# Approximate values from a learned model for materials that may not exist (not first-principles results)

## Ga2GeO5 (Cmcm), Cl on the O site (Cl_O)
ML-r²SCAN with HSE06 band edges results
remark: further charges may be stable
transition level above valence band (+1/0): 4.56 eV